A fitted model's guesses (not calculations)

ML-r2SCAN+rVV10 gives ZrTe₂/monolayer PtSe₂ an unrelaxed work of adhesion of 0.3 J/m2.